{"compound": "full-Heusler SnZrNi₂", "method": "ML-DFT-r2SCAN", "room-temperature resistivity [micro-ohm cm]": 54}
{"compound": "ZnAgLa₄", "space_group": "P4/mmm", "method": "ML-DFT-r2SCAN", "room-temperature resistivity [micro-ohm cm]": 73}
{"compound": "MgY₆Se₅", "space_group": "C2/m", "method": "ML-DFT-PBEsol", "room-temperature resistivity [micro-ohm cm]": 41.7}
{"compound": "MgTi5Mn4", "space_group": "P4/mmm", "method": "ML-DFT-r2SCAN", "room-temperature resistivity [micro-ohm cm]": 40.8}
{"compound": "CuV", "space_group": "R3̄m", "method": "ML-DFT-PBEsol", "room-temperature resistivity [micro-ohm cm]": 26.9}
{"compound": "silver arsenide", "space_group": "Pmm2", "method": "ML-PBEsol with spin–orbit coupling", "room-temperature resistivity [micro-ohm cm]": 21.1}
{"compound": "In₂La", "space_group": "Imma", "method": "ML-PBEsol with spin–orbit coupling", "room-temperature resistivity [micro-ohm cm]": 49}
{"compound": "DyThFe2B8", "space_group": "P1", "method": "ML-DFT-PBEsol", "room-temperature resistivity [micro-ohm cm]": 65}
{"compound": "yttrium monophosphide", "space_group": "Fm3̄m", "method": "ML-PBEsol with spin–orbit coupling", "room-temperature resistivity [micro-ohm cm]": 26.9}
{"compound": "BeZn₆Ca₂", "space_group": "Fm3̄m", "method": "ML-DFT-r2SCAN", "room-temperature resistivity [micro-ohm cm]": 18.1}
{"compound": "CeNi3Ti4", "space_group": "P31m", "method": "ML-DFT-r2SCAN", "room-temperature resistivity [micro-ohm cm]": 111}
{"compound": "Bi₅Zn₅Rb₂", "space_group": "Pmmm", "method": "ML-DFT-r2SCAN", "room-temperature resistivity [micro-ohm cm]": 70}
{"compound": "N3Pd4Sn4", "space_group": "Immm", "method": "ML-DFT-r2SCAN", "room-temperature resistivity [micro-ohm cm]": 38.1}
{"compound": "CoNiSn4", "space_group": "Pnma", "method": "ML-DFT-r2SCAN", "room-temperature resistivity [micro-ohm cm]": 22.0}
{"compound": "La₃GeP₂Pd₃Rh₃", "space_group": "P4/mmm", "method": "ML-DFT-r2SCAN", "room-temperature resistivity [micro-ohm cm]": 58}
{"compound": "Cu3SnTe4Pd6S", "space_group": "I4mm", "method": "ML-DFT-r2SCAN", "room-temperature resistivity [micro-ohm cm]": 49}
{"compound": "Mn₂YGe₂", "space_group": "I4/mmm", "method": "ML-DFT-PBEsol", "room-temperature resistivity [micro-ohm cm]": 96}
{"compound": "CuMg₂YSi₂", "space_group": "F4̄3m", "method": "ML-DFT-r2SCAN", "room-temperature resistivity [micro-ohm cm]": 42.7}
{"compound": "Rh₂Ag₅Cu₃Ga₁₂Zn₁₈", "space_group": "Pmm2", "method": "ML-DFT-r2SCAN", "room-temperature resistivity [micro-ohm cm]": 18.0}
{"compound": "Mo₃As₇", "space_group": "Im3̄m", "method": "ML-DFT-r2SCAN", "room-temperature resistivity [micro-ohm cm]": 221}
{"compound": "titanium monosilicide", "space_group": "Pnma", "method": "ML-DFT-r2SCAN", "room-temperature resistivity [micro-ohm cm]": 20.4}
{"compound": "InZn₅Cu₆", "space_group": "Cmmm", "method": "ML-DFT-r2SCAN", "room-temperature resistivity [micro-ohm cm]": 5.5}
{"compound": "Sr3Rh7B2", "space_group": "Cc", "method": "ML-DFT-r2SCAN", "room-temperature resistivity [micro-ohm cm]": 43.0}
{"compound": "Pt₂RuLa₃", "space_group": "P4/mmm", "method": "ML-DFT-r2SCAN", "room-temperature resistivity [micro-ohm cm]": 23.2}